Estimated by a model fitted to DFT

- wurtzite AlN in P63mc, As on Al's site next to S on N's site: ML-estimated HSE06 (remark: shallow levels aren't counted) location of ε(+3/+1) above the valence band edge 2.2 eV
- alpha-Al2O3 in R-3c, complex of Cl substituting for O and a Ni atom at an interstitial site: estimated HSE06 (remark: shallow levels aren't counted) transition level above valence band (+2/+1) 3.85 eV